Machine-learning estimates, not calculations

crystal; method; remark; result
Fm-3m Cu(100) on Fm-3m Pb(100); ML-estimated r²SCAN+rVV10; -; work of interfacial separation 1.96 J/m2
NbC(001) (rock salt structure) with an Au(001) overlayer; ML-estimated r²SCAN+rVV10; this method has passed no lab check, and failed one on pairs that react; work of separation (WoS) 2.04 J/m2
cubic C(110)/MnS(100); ML-estimated r²SCAN+rVV10; -; work of interfacial separation 1.54 J/m2
P4/mmm TiAl(101) on Pm-3m NdZn(111); ML-estimated r²SCAN+rVV10; -; work of interfacial separation 2.63 J/m2
Pd(110)/Mo3Si(110); ML-estimated r²SCAN+rVV10; -; work of interfacial separation 5.45 J/m2
HfSi(210) (FeB structure) with a Pt(001) overlayer; ML-estimated r²SCAN+rVV10; this method has passed no lab check, and failed one on pairs that react; work of separation (WoS) 4.86 J/m2
PaIr3(111)/TiAl(001); ML-estimated r²SCAN+rVV10; -; work of interfacial separation 5.02 J/m2
Al-terminated LiAlO2(101) (γ-LiAlO2 structure) with a La(001) overlayer; ML-estimated r²SCAN+rVV10; this method failed a lab check: a work of adhesion's change between two substrates; work of separation (WoS) 2.01 J/m2
MoSe2(0001)/NaYS2(0001); ML-estimated r²SCAN+rVV10; -; work of interfacial separation 0.28 J/m2
PaN(100)/NbC(100); ML-estimated r²SCAN+rVV10; -; work of interfacial separation 2.19 J/m2
CuAlTe2(001)/PbZrO3(001); ML-estimated r²SCAN+rVV10; -; work of interfacial separation 0.49 J/m2
R-3m PtCoO2(0001) on P6/mmm NbB2(0001); ML-estimated r²SCAN+rVV10; -; work of interfacial separation 7.21 J/m2
Ti(0001)/K2PtS2(001); ML-estimated r²SCAN+rVV10; this method failed a lab check: work of separation; work of interfacial separation 0.39 J/m2
Ca4As2O(001)/TaRuSb(110); ML-estimated r²SCAN+rVV10; -; work of interfacial separation 1.24 J/m2
trigonal Pr2O3(0001)/YF3(101); ML-estimated r²SCAN+rVV10; -; work of interfacial separation 1.17 J/m2
P4/mbm Hf3Ge2(100) on P6/mmm YGa2(11-20); ML-estimated r²SCAN+rVV10; -; work of interfacial separation 2.33 J/m2